These calculated values have been blurred a little, so none is exact.

Question: For an oxygen divacancy (VO–VO) in rutile GeO2 (remark: at or just beyond a band edge in HSE06), what is the transition level above valence band (0/-2) in approximate r2SCAN? Answer: 2.5 eV.
Q: What is the approximate HSE06 with spin–orbit coupling electron barrier from the first layer into the second for the GaSb/MgSTe (Te content 50%) interface on a (110) GaSb substrate (remark: this method failed a lab check: barrier for electrons)? A: about 0.60 eV.
Approximate r2SCAN puts the transition level above valence band (+1/0) for C on Ge's site next to S on Ge's site in diamond-cubic Ge (Fd-3m) at 0.03 eV.
Estimated transition level above valence band (0/-1) for an oxygen vacancy (VO) in zircon (ZrSiO4) (approximate PBE0): 5.78 eV.
